Learned estimates of DFT results for materials that may not exist.

When CaSnO3/Ba0.5Pb0.5TiO3 on Sr0.5Ca0.5Hf0.25Sn0.75O3(001) is calculated with an ML model of a dielectric-dependent hybrid with spin–orbit coupling (remark: this method failed a lab check), the ΔEc (Ba0.5Pb0.5TiO3 relative to CaSnO3) is -0.6 eV.
When KTa0.25Sb0.75O3/KTa0.5Nb0.5O3, strained to KNb0.75Sb0.25O3 (001) is calculated with an ML model of a dielectric-dependent hybrid with spin–orbit coupling (remark: this method failed a lab check), the ΔEc (KTa0.5Nb0.5O3 relative to KTa0.25Sb0.75O3) is 0.7 eV.
When β-Al0.75In0.5Ga0.75O3/β-Al1.25In0.5Ga0.25O3 on β-Ga2O3(−201) is calculated with an ML model of a dielectric-dependent hybrid with spin–orbit coupling (remark: this method failed a lab check), the ΔEc (β-Al1.25In0.5Ga0.25O3 relative to β-Al0.75In0.5Ga0.75O3) is 0.4 eV.
We ran an ML model of a dielectric-dependent hybrid with spin–orbit coupling on Na0.5Ag0.5NbO3/LaAl0.75Y0.25O3, strained to LSAT (001) (remark: this method failed a lab check) and found that its ΔEc (LaAl0.75Y0.25O3 relative to Na0.5Ag0.5NbO3) is 3.0 eV.
When NaSbO3/PbSn0.25Ti0.75O3, strained to PbGeO3 (001) is calculated with an ML model of a dielectric-dependent hybrid with spin–orbit coupling (remark: this method failed a lab check), the ΔEc (PbSn0.25Ti0.75O3 relative to NaSbO3) is 0.8 eV.
When β-(Al0.25Ga0.75)2O3/β-(Al0.375Lu0.625)2O3, strained to β-Ga2O3 (001) is calculated with an ML model of a dielectric-dependent hybrid with spin–orbit coupling (remark: this method failed a lab check), the ΔEc (β-Al0.75Lu1.25O3 relative to β-Al0.5Ga1.5O3) is 1.5 eV.
When β-Al1.25In0.25Ga0.5O3/β-AlIn0.5Ga0.5O3, strained to β-Al0.25Ga1.75O3 (001) is calculated with an ML model of a dielectric-dependent hybrid with spin–orbit coupling (remark: this method failed a lab check), the ΔEc (β-AlIn0.5Ga0.5O3 relative to β-Al1.25In0.25Ga0.5O3) is -0.6 eV.
When AgNbO3/SrHfO3 on SrTiO3(001) is calculated with an ML model of a dielectric-dependent hybrid with spin–orbit coupling (remark: this method failed a lab check), the ΔEc (SrHfO3 relative to AgNbO3) is 2.9 eV.
We ran an ML model of a dielectric-dependent hybrid with spin–orbit coupling on LaAl0.5Y0.5O3/K0.5Na0.5TaO3, strained to BaTiO3 (001) (remark: this method failed a lab check) and found that its ΔEc (K0.5Na0.5TaO3 relative to LaAl0.5Y0.5O3) is -2.9 eV.
When β-Al0.25In0.25Ga1.5O3/β-AlGaO3, strained to β-Al1.25Ga0.75O3 (010) is calculated with an ML model of a dielectric-dependent hybrid with spin–orbit coupling (remark: this method failed a lab check), the ΔEc (β-AlGaO3 relative to β-Al0.25In0.25Ga1.5O3) is 1.2 eV.
We ran an ML model of a dielectric-dependent hybrid with spin–orbit coupling on PbSnO3/KNbO3, strained to BaSn0.25Ge0.75O3 (001) (remark: this method failed a lab check) and found that its ΔEc (KNbO3 relative to PbSnO3) is -0.7 eV.
We ran an ML model of a dielectric-dependent hybrid with spin–orbit coupling on LaAlO3/AgSbO3, strained to LSAT (001) (remark: this method failed a lab check) and found that its ΔEc (AgSbO3 relative to LaAlO3) is -3.7 eV.
We ran an ML model of a dielectric-dependent hybrid with spin–orbit coupling on LaGaO3/La0.5Bi0.5LuO3, strained to BaTiO3 (001) (remark: this method failed a lab check) and found that its ΔEc (La0.5Bi0.5LuO3 relative to LaGaO3) is -0.5 eV.
When BaHf0.75Ti0.25O3/Ca0.5Pb0.5HfO3, strained to Ba0.5Pb0.5Hf0.25Sn0.75O3 (001) is calculated with an ML model of a dielectric-dependent hybrid with spin–orbit coupling (remark: this method failed a lab check), the ΔEc (Ca0.5Pb0.5HfO3 relative to BaHf0.75Ti0.25O3) is 1.1 eV.
We ran an ML model of a dielectric-dependent hybrid with spin–orbit coupling on SrSn0.25Ti0.75O3/Ba0.5Sr0.5TiO3 on BaSnO3(001) (remark: this method failed a lab check) and found that its ΔEc (Ba0.5Sr0.5TiO3 relative to SrSn0.25Ti0.75O3) is -0.2 eV.
When K0.5Na0.5TaO3/SrTiO3 on KSbO3(001) is calculated with an ML model of a dielectric-dependent hybrid with spin–orbit coupling (remark: this method failed a lab check), the ΔEc (SrTiO3 relative to K0.5Na0.5TaO3) is -0.1 eV.